Estimated by a model fitted to DFT

Cu₃Sn(001) on top of MgI₂(0001) / ML-predicted r2SCAN+rVV10 (remark: this method failed a lab check: work of separation) / work of separation: 0.23 J/m²
P63/mmc Re(0001) on Imma BaPbO3(121) / ML-predicted r2SCAN+rVV10 (remark: this method failed a lab check: work of separation) / work of separation: 3.46 J/m²
Zr(0001) on YTaO4(−111) (M′-fergusonite structure) / ML-predicted r2SCAN+rVV10 (remark: this method failed a lab check: a work of adhesion's change between two substrates) / work of separation: 2 J/m²
Bi(0001) on Ca-ended CaTiO3(010) (orthorhombic perovskite structure) / ML-predicted r2SCAN+rVV10 (remark: this method failed a lab check: a work of adhesion's change between two substrates) / work of separation: 0.39 J/m²
Fd-3m YPt2(111) on R-3m PtCoO2(0001) / ML-predicted r2SCAN+rVV10 / work of separation: 5.34 J/m²
Li₂ZrF₆(10-10) on top of LiCoO₂(0001) / ML-predicted r2SCAN+rVV10 / work of separation: 0.76 J/m²
AgSbF₆(100) on top of Tl₂PtCl₆(100) / ML-predicted r2SCAN+rVV10 / work of separation: 0.34 J/m²
NbRh₃(111) on top of Ir₃Si(101) / ML-predicted r2SCAN+rVV10 / work of separation: 5.53 J/m²
R-3c Ga2O3(0001) on P3121 GeO2(10-10) / ML-predicted r2SCAN+rVV10 / work of separation: 1.78 J/m²
hexagonal CdS(10-10) on top of RbTmS₂(0001) / ML-predicted r2SCAN+rVV10 / work of separation: 0.35 J/m²
TlAgTe(100) on top of SnSe(100) [Pnma] / ML-predicted r2SCAN+rVV10 / work of separation: 0.39 J/m²
Fm-3m MgO(100) on Pa-3 MgSe2(100) / ML-predicted r2SCAN+rVV10 / work of separation: 0.4 J/m²
BaMoO₃(100) on top of SrO(100) / ML-predicted r2SCAN+rVV10 (remark: this method failed a lab check: work of separation) / work of separation: 1.53 J/m²
P63/mmc Hf2S(0001) on Fm-3m HfB12(111) / ML-predicted r2SCAN+rVV10 / work of separation: 6.28 J/m²
interface between AgMg(110) and rutile-structured GeO₂(100) / ML-predicted r2SCAN+rVV10 (remark: this method failed a lab check: a work of adhesion's change between two substrates) / work of separation: 1.4 J/m²
WSi₂(001) on top of ScRh₃(100) / ML-predicted r2SCAN+rVV10 / work of separation: 5.63 J/m²
CuAl₂(110) on top of TaSi₂(0001) / ML-predicted r2SCAN+rVV10 / work of separation: 3.31 J/m²
Fm-3m PrH2(111) on Pm-3n V3Sn(100) / ML-predicted r2SCAN+rVV10 / work of separation: 2.13 J/m²
ScVO₄(101) on top of ZrSe₂(0001) / ML-predicted r2SCAN+rVV10 / work of separation: 0.36 J/m²
Ru₇B₃(0001) on top of LiI(111) / ML-predicted r2SCAN+rVV10 (remark: this method failed a lab check: work of separation) / work of separation: 1.26 J/m²
Y₂C(10-14) on top of AuZn(110) / ML-predicted r2SCAN+rVV10 / work of separation: 2.5 J/m²
HfTe₂(0001) on top of MnTiO₃(0001) / ML-predicted r2SCAN+rVV10 (remark: this method failed a lab check: work of separation) / work of separation: 0.5 J/m²
ZnWO₄(111) on top of YTaO₄(11-1) / ML-predicted r2SCAN+rVV10 / work of separation: 1.23 J/m²
Pnma TiSi(001) on Fm-3m CoSi2(111) / ML-predicted r2SCAN+rVV10 / work of separation: 3.57 J/m²
Ga(100) on top of SrAgP(0001) / ML-predicted r2SCAN+rVV10 (remark: this method failed a lab check: work of separation) / work of separation: 1.09 J/m²
Cu(111) on top of NbRu(101) / ML-predicted r2SCAN+rVV10 / work of separation: 3.83 J/m²
Co₂Si(101) on top of La₂O₂Se(0001) / ML-predicted r2SCAN+rVV10 (remark: this method failed a lab check: work of separation) / work of separation: 1.67 J/m²
Fm-3m Au(100) on Pnnm OsP2(101) / ML-predicted r2SCAN+rVV10 (remark: this method failed a lab check: work of separation) / work of separation: 2.29 J/m²
interface between Ni(001) and Sn-terminated Ti₂SnC(0001) / ML-predicted r2SCAN+rVV10 (remark: this method has passed no lab check, and failed one on pairs that react) / work of separation: 3.62 J/m²
interface between Ta(110) and α-silicon nitride-structured Si₃N₄(0001) / ML-predicted r2SCAN+rVV10 (remark: this method failed its lab check) / work of separation: 3.18 J/m²
P-62m CaP(10-10) on I4/mmm Sr2TiO4(001) / ML-predicted r2SCAN+rVV10 / work of separation: 0.89 J/m²
RuS₂(100) on top of Cu₂CdGeSe₄(001) / ML-predicted r2SCAN+rVV10 / work of separation: 1 J/m²